Estimates, from a fitted model

# ML-estimated optical dielectric constant; ML-estimated heat conductivity [W/(m K)]; ML-estimated atomic volume Ω [Å^3]; ML-estimated static dielectric constant ε_s
Na<sub>2</sub>MnSb<sub>2</sub>S<sub>8</sub> | 5.5 1.13 24 12.0
Ca3Ti2O7 | 4.73 2.46 11.9 118
Al2NiS4 (space group Fd-3m) | 6.3 3.00 17.7 10.5
AlDy6O25PZr6 | 4.06 2.09 12.5 19.3
In<sub>0.3</sub>Al<sub>0.7</sub>N | 4.68 19.8 11.7 9.9
AuKO<sub>12</sub>V<sub>4</sub> | 4.60 1.91 14.3 12.3
orthorhombic CaCrSbO<sub>4</sub> (space group Cmce) | 4.21 2.30 13.8 11.1
Rb<sub>2</sub>Mo<sub>6</sub>O<sub>13</sub> | 6.1 3.68 13.2 14.2